compound, space group, case, method, remark, result
ZnPdF6, No. 148, Zn-site Li (Li_Zn), ML-DD-RSH-CAM, further charges may be stable, transition level above valence band (0/-1) 2.16 eV
Sr2GdCu3O7, No. 47, -, ML-r2SCAN, -, plasma frequency 2.32 eV